The Ga–Ca antisite pair in Ga2Ca3O6 [I4/mmm] (charge: 0) was studied in ML-r2SCAN, where its energy required to interchange two atoms on nearby lattice sites equals 2.2 eV.

The Al–Ag antisite pair in AlAgSe2 [I-42d] (charge: 0) was studied in ML-r2SCAN, where its energy required to interchange two atoms on nearby lattice sites equals 1.6 eV.

Within ML-r2SCAN, the Sr–V antisite pair in V2Sr3O8 [Cmce] (charge: 0) is found to have an energy required to interchange two atoms on nearby lattice sites of 6.7 eV.

The Ge–Sn antisite pair in ordered Sn0.75Ge0.25O [R3m] (charge: 0) was studied in ML-r2SCAN+rVV10, where its energy required to interchange two atoms on nearby lattice sites equals 0.1 eV.

Mg and Hf on each other's sites in HfMg8 [P21212] (charge: 0) was studied in ML-r2SCAN, where its energy required to interchange two atoms on nearby lattice sites equals 0.5 eV.

The Sn–Si antisite pair in ordered TiSn0.5Si1.5 [Pmmn] (charge: 0) was studied in ML-r2SCAN, where its energy required to interchange two atoms on nearby lattice sites equals 0.4 eV.

Cd and Zn on each other's sites in Hg2Cd2ZnTe5 [I-4m2] (charge: 0) was studied in ML-r2SCAN+rVV10, where its energy required to interchange two atoms on nearby lattice sites equals -0.1 eV.

Within ML-r2SCAN+rVV10, As and Zr on each other's sites in Zr2Sc2As3 [I-43d] (charge: 0) is found to have an energy required to interchange two atoms on nearby lattice sites of 4.3 eV.

The Ca–Sr antisite pair in Ti4Sr3CaO12 [P4/mmm] (charge: 0) was studied in ML-r2SCAN, where its energy required to interchange two atoms on nearby lattice sites equals 0.1 eV.

Within ML-r2SCAN, Al and Pd on each other's sites in Pd3Al [Fm-3m] (charge: 0) is found to have an energy required to interchange two atoms on nearby lattice sites of 1.2 eV.

The Hf–Ti antisite pair in Mn6TiHf5 [Immm] (charge: 0) was studied in ML-r2SCAN, where its energy required to interchange two atoms on nearby lattice sites equals -0.1 eV.

The Mg–V antisite pair in VMg2O3 [Immm] (charge: 0) was studied in ML-r2SCAN+U, where its energy required to interchange two atoms on nearby lattice sites equals 0.1 eV.

Within ML-r2SCAN, the Bi–Si antisite pair in Bi2SiO5 [Cmc21] (charge: 0) is found to have an energy required to interchange two atoms on nearby lattice sites of 2.5 eV.

Within ML-r2SCAN, the Ni–O antisite pair in O3Ni [Pmm2] (charge: 0) is found to have an energy required to interchange two atoms on nearby lattice sites of 1.5 eV.

Within ML-r2SCAN, Ir and Zn on each other's sites in ZnIr [Pm-3m] (charge: 0) is found to have an energy required to interchange two atoms on nearby lattice sites of 1.1 eV.

Within ML-r2SCAN, the Al–Sn antisite pair in Sn4Al2Ca3 [C2/m] (charge: 0) is found to have an energy required to interchange two atoms on nearby lattice sites of 0.6 eV.